crystal & theory & result \\
\hline
Lu$_{2}$O$_{3}$ (110) on a CdAs$_{2}$ (110) substrate & ML-r²SCAN+rVV10 with HSE06 band edges & valence band offset (Lu$_{2}$O$_{3}$ relative to CdAs$_{2}$) -2.47 eV \\
Cu$_{3}$TaS$_{4}$ (110) on an YVO$_{4}$ (100) substrate & ML-r²SCAN+rVV10 with HSE06 band edges & valence band offset (Cu$_{3}$TaS$_{4}$ relative to YVO$_{4}$) 3.09 eV \\
monoclinic HfZrO$_{4}$ (001) [ferroelectric hafnia (100)] on a Sr$_{2}$Sn (001) substrate & ML-r²SCAN+rVV10 with HSE06 band edges & valence band offset (HfZrO$_{4}$ relative to Sr$_{2}$Sn) -4.80 eV \\
MgSiAs$_{2}$ (001) on a BaSe (100) substrate & ML-r²SCAN+rVV10 with HSE06 band edges & valence band offset (MgSiAs$_{2}$ relative to BaSe) 0.94 eV \\
Ibam SiS2(100) on Fd-3m Si(100) & ML-r²SCAN+rVV10 with HSE06 band edges & valence band offset (SiS$_{2}$ relative to Si) -2.11 eV \\
ScAlN$_{2}$ (110) [wurtzite (10-10)] on a Cu$_{3}$NbS$_{4}$ (110) substrate & ML-r²SCAN+rVV10 with HSE06 band edges & valence band offset (ScAlN$_{2}$ relative to Cu$_{3}$NbS$_{4}$) -0.24 eV \\
CdSnAs$_{2}$ (110) on a Rb$_{2}$SnCl$_{6}$ (100) substrate & ML-r²SCAN+rVV10 with HSE06 band edges & valence band offset (CdSnAs$_{2}$ relative to Rb$_{2}$SnCl$_{6}$) 2.56 eV \\
KZnF$_{3}$ (110) on a hexagonal ZnS (0001)A [4H polytype] substrate & ML-r²SCAN+rVV10 with HSE06 band edges & valence band offset (KZnF$_{3}$ relative to ZnS) -2.42 eV \\
Ba$_{3}$Nb$_{2}$O$_{8}$ (01-12) on an AlSb (100) substrate, fit 2 & ML-r²SCAN+rVV10 with HSE06 band edges & valence band offset (Ba$_{3}$Nb$_{2}$O$_{8}$ relative to AlSb) -3.93 eV \\
PbF$_{2}$ (110) on a CuInS$_{2}$ (110) substrate, fit 2 & ML-r²SCAN+rVV10 with HSE06 band edges & valence band offset (PbF$_{2}$ relative to CuInS$_{2}$) -2.57 eV \\
Sc$_{4}$C$_{3}$ (110) on a Si$_{2}$CN$_{4}$ (100) substrate & ML-r²SCAN+rVV10 with HSE06 band edges & valence band offset (Sc$_{4}$C$_{3}$ relative to Si$_{2}$CN$_{4}$) 3.35 eV \\
Ge (100) on a ZnAl$_{2}$O$_{4}$ (100) substrate & ML-r²SCAN+rVV10 with HSE06 band edges & valence band offset (Ge relative to ZnAl$_{2}$O$_{4}$) 3.78 eV \\
AlP (111)B on an AlNbO$_{4}$ (001) substrate, fit 2 & ML-r²SCAN+rVV10 with HSE06 band edges & valence band offset (AlP relative to AlNbO$_{4}$) 3.39 eV \\
F-43m ZnSe(110) on R-3m RbLaO2(0001) & ML-r²SCAN+rVV10 with HSE06 band edges & valence band offset (ZnSe relative to RbLaO$_{2}$) -1.91 eV \\
OsAs$_{2}$ (010) on a K$_{2}$PtS$_{2}$ (011) substrate & ML-r²SCAN+rVV10 with HSE06 band edges & valence band offset (OsAs$_{2}$ relative to K$_{2}$PtS$_{2}$) -0.29 eV \\
RuP$_{2}$ (101) on an InGaN$_{2}$ (100) [wurtzite (11-20)] substrate, fit 3 & ML-r²SCAN+rVV10 with HSE06 band edges & valence band offset (RuP$_{2}$ relative to InGaN$_{2}$) 1.11 eV \\